A fitted model's guesses for real and hypothetical materials (not simulated directly).

We ran ML-r2SCAN on NbZn2Cu2 [C2221, No. 20] and found that its lowest free-carrier plasma energy is 3.94 eV. When Nb3N2 [P63/mcm, No. 193] is calculated with ML-r2SCAN, the lowest free-carrier plasma energy is 3.49 eV. When Ba2AgAu6Bi [C2/m, No. 12] is calculated with ML-r2SCAN, the lowest free-carrier plasma energy is 2.20 eV. When SrCaNi4Ge2 [P-6m2, No. 187] is calculated with ML-r2SCAN, the lowest free-carrier plasma energy is 1.55 eV.